Estimated by a model fitted to DFT

zinc oxide (ZnO), migration of the vanadium interstitial, +5 charge state by ML-estimated DFT (r2SCAN) -> migration barrier 1.54 eV
Si, +3 state of the Ga interstitial, diamond-cubic by estimated r2SCAN -> kinetic barrier to long-range diffusion 0.96 eV
BAs (space group F-43m), interstitial palladium diffusion, zinc-blende, charge 0 by surrogate r2SCAN -> migration barrier 1.05 eV
β-Ga2O3, Sb_Ga bound to a nearest-neighbour Ga vacancy in the -1 charge state by ML-r2SCAN -> migration barrier 3.04 eV
AlN, Pt atom at an interstitial site in charge state +2, wurtzite by ML-predicted HSE06 -> migration barrier 1.85 eV
ZrO2 (space group P21/c), vanadium migration by the interstitial mechanism, monoclinic, charge +5 by estimated HSE06 -> migration barrier 1.96 eV
Hf0.5Zr0.5O2 in hafnia's polar orthorhombic form, with Hf and Zr in alternate (001) planes, Cr(i) [+3] by estimated r2SCAN -> migration barrier 2.6 eV
La2O3 (space group P-3m1), K migration by the vacancy mechanism, hexagonal, on La's site, paired with a vacancy of La, charge -5 by surrogate r2SCAN -> kinetic barrier to long-range diffusion 1.95 eV